Approximate values from a learned model for possibly hypothetical materials (not simulated directly):

Fm-3m Pb(110) on Fd-3m La2Hf2O7(110) was studied in ML-r²SCAN+rVV10, where its interface dipole equals 1.01 eV.
Within ML-r²SCAN+rVV10, Al(100) (Fm-3m) on a ThCu₂P₂(0001) (P-3m1) substrate is found to have an interface dipole of -0.16 eV.
Within ML-r²SCAN+rVV10, Pbam Bi2Al4O9(001) on F-43m BeS(100) is found to have an interface dipole of -2.05 eV.
P63/mmc SrCuAs(10-12) on I-42d CdGeAs2(110) was studied in ML-r²SCAN+rVV10, where its interface dipole equals -1.30 eV.
Within ML-r²SCAN+rVV10, CuTe(001) (Pmmn) on a Cu₂MgSiS₄(010) (Pmn2₁) substrate is found to have an interface dipole of -0.11 eV.
Within ML-r²SCAN+rVV10, AuZn(100) (Pm-3m) on an AgAlS₂(101) (I-42d) substrate is found to have an interface dipole of -0.75 eV.
Within ML-r²SCAN+rVV10, PbZrO₃(100) (Pbam) on a CuGaTe₂(110) (I-42d) substrate is found to have an interface dipole of -0.70 eV.
Fdd2 Y3Ge5(001) on Fdd2 PtF4(100) was studied in ML-r²SCAN+rVV10, where its interface dipole equals -4.54 eV.
Within ML-r²SCAN+rVV10, C2/m Ni3Sn4(001) on Pnnm FeSe2(001), fit 2 is found to have an interface dipole of -0.42 eV.
Ba₂NF(10-14) (R-3m) on a WSe₂(0001) (P6₃/mmc) substrate was studied in ML-r²SCAN+rVV10, where its interface dipole equals -1.81 eV.
Sr₄As₂O(001) (I4/mmm) on a SnF₄(001) (I4/mmm) substrate was studied in ML-r²SCAN+rVV10, where its interface dipole equals -3.33 eV.
MgI₂(0001) (P-3m1) on a ZnO(11-20) (P6₃mc) substrate was studied in ML-r²SCAN+rVV10, where its interface dipole equals -0.44 eV.
Pnma LaGaO3(001) on I-42d CuAlTe2(110) was studied in ML-r²SCAN+rVV10, where its interface dipole equals -1.12 eV.
Within ML-r²SCAN+rVV10, Cmcm InBr(111) on Cmcm BaZnOS(110) is found to have an interface dipole of 0.31 eV.
Within ML-r²SCAN+rVV10, Au(111) (Fm-3m) on a Cu₃NbSe₄(110) (P-43m) substrate is found to have an interface dipole of 0.67 eV.
P42/nmc ZrO2(100) on I-42m Ag2CaSiTe4(110) was studied in ML-r²SCAN+rVV10, where its interface dipole equals -1.37 eV.
MnIr(110) (P4/mmm) on a CaCl₂(010) (Pnnm) substrate was studied in ML-r²SCAN+rVV10, where its interface dipole equals -0.38 eV.
Within ML-r²SCAN+rVV10, TiC(100) (Fm-3m) on a NaLuS₂(0001) (R-3m) substrate is found to have an interface dipole of 1.66 eV.
Within ML-r²SCAN+rVV10, PdCoO₂(01-12) (R-3m) on a SnO(001) (P4/nmm) substrate is found to have an interface dipole of 1.19 eV.
P63/mmc NiAs(10-10) on I-42d CuAlS2(101) was studied in ML-r²SCAN+rVV10, where its interface dipole equals -0.13 eV.
Within ML-r²SCAN+rVV10, NaLuS₂(10-14) (R-3m) on an Y₃SbO₃(001) (C2/m) substrate is found to have an interface dipole of 0.29 eV.
Al(111) (Fm-3m) on a CsPbCl₃(100) (Pm-3m) substrate was studied in ML-r²SCAN+rVV10, where its interface dipole equals 0.20 eV.
Within ML-r²SCAN+rVV10, Sb₂S₃(100) (Pnma) on a GaP(111)A (F-43m) substrate, coincidence cell 2 is found to have an interface dipole of -0.22 eV.
Within ML-r²SCAN+rVV10, P4/nmm ThOSe(001) on F-43m BN(110) is found to have an interface dipole of -0.21 eV.
Au(111) (Fm-3m) on a RbErO₂(0001) (R-3m) substrate was studied in ML-r²SCAN+rVV10, where its interface dipole equals 3.56 eV.
Within ML-r²SCAN+rVV10, In₂Si₂O₇(010) (C2/m) on a BaMg₂Sb₂(0001) (P-3m1) substrate is found to have an interface dipole of -0.11 eV.
BeSe(110) (F-43m) on a CuCl(110) (F-43m) substrate was studied in ML-r²SCAN+rVV10, where its interface dipole equals 0.19 eV.
Within ML-r²SCAN+rVV10, NaCl(100) (Fm-3m) on a BeSe(100) (F-43m) substrate is found to have an interface dipole of -2.15 eV.
Within ML-r²SCAN+rVV10, ZrO₂(001) (P4₂/nmc) on a LaBr₃(10-11) (P6₃/m) substrate is found to have an interface dipole of -0.25 eV.
P63/mmc Zr3Al3C5(0001) on F-43m CdTe(100) was studied in ML-r²SCAN+rVV10, where its interface dipole equals -1.49 eV.
Within ML-r²SCAN+rVV10, Fm-3m CaF2(110) on P-1 Te3SeO8(001) is found to have an interface dipole of -0.31 eV.
SrCO₃(100) (Pnma) on a La₂O₂Te(101) (I4/mmm) substrate was studied in ML-r²SCAN+rVV10, where its interface dipole equals 0.71 eV.